A fitted model's guesses for possibly hypothetical materials (not calculations):

ML-r2SCAN+rVV10 run on C6H16GeI2As2 (P-1, #2) finished: spacing of the two lowest CBs = 0.15 eV
ML-r2SCAN+rVV10 run on C6H12O14As2Zn (P-1, #2) finished: spacing of the two lowest CBs = 0.18 eV
ML-r2SCAN meta-GGA run on barium zinc phosphide BaZn2P4 (Fddd, #70) finished: spacing of the two lowest CBs = 0.21 eV
ML-r2SCAN+rVV10 run on KReO2F4 (P-421m, #113) finished: spacing of the two lowest CBs = 0.00 eV
ML-r2SCAN+rVV10 run on Au2S3 (C2) finished: spacing of the two lowest CBs = 0.74 eV
ML-r2SCAN meta-GGA run on KTi2H2F11 (P-1) finished: spacing of the two lowest CBs = 0.01 eV
ML-r2SCAN+rVV10 run on thallium barium iodide TlBa3I7 (Cmcm, #63) finished: spacing of the two lowest CBs = 0.16 eV
ML-r2SCAN meta-GGA run on Sc4TaAsO10 (Pna21, #33) finished: spacing of the two lowest CBs = 0.03 eV
ML-r2SCAN+rVV10 run on cesium lanthanum bromide Cs3LaBr6 (C2/c, #15) finished: spacing of the two lowest CBs = 0.01 eV
ML-r2SCAN meta-GGA run on Ti2Pt2SiSb (I-42d, #122) finished: spacing of the two lowest CBs = 0.01 eV
ML-r2SCAN meta-GGA run on sodium thallium indium fluoride NaTl2InF6 (Cm, #8) finished: spacing of the two lowest CBs = 1.37 eV
ML-r2SCAN+rVV10 run on Sr4OI6 (P63mc) finished: spacing of the two lowest CBs = 0.00 eV
ML-r2SCAN+rVV10 run on lead indium protactinium chloride PbIn2PaCl8 (P2/m, #10) finished: spacing of the two lowest CBs = 0.13 eV
ML-r2SCAN+rVV10 run on C6O3P6 (Fdd2, #43) finished: spacing of the two lowest CBs = 0.02 eV
ML-r2SCAN+rVV10 run on C7H2BrCl2O (P21/c) finished: spacing of the two lowest CBs = 0.00 eV
ML-r2SCAN meta-GGA run on CaTcO4Cl (Pmn21, #31) finished: spacing of the two lowest CBs = 0.00 eV
ML-r2SCAN+rVV10 run on C34H22As2P6 (P-1, #2) finished: spacing of the two lowest CBs = 0.14 eV
ML-r2SCAN+rVV10 run on Ba3Sc2As2N2 (Pc, #7) finished: spacing of the two lowest CBs = 0.19 eV
ML-r2SCAN meta-GGA run on Ba7Sn(AlO3)6 (R-3) finished: spacing of the two lowest CBs = 0.86 eV
ML-r2SCAN meta-GGA run on KTaB2O6 (Pmn21, #31) finished: spacing of the two lowest CBs = 0.19 eV
ML-r2SCAN+rVV10 run on HgSb2Se2Br2 (C2/m, #12) finished: spacing of the two lowest CBs = 0.60 eV
ML-r2SCAN+rVV10 run on P2Se (Pm, #6) finished: spacing of the two lowest CBs = 0.49 eV
ML-r2SCAN meta-GGA run on zinc platinum oxide Zn4PtO6 (R-3c, #167) finished: spacing of the two lowest CBs = 0.43 eV
ML-r2SCAN+rVV10 run on CsCdBr3 (Pm-3m) finished: spacing of the two lowest CBs = 4.02 eV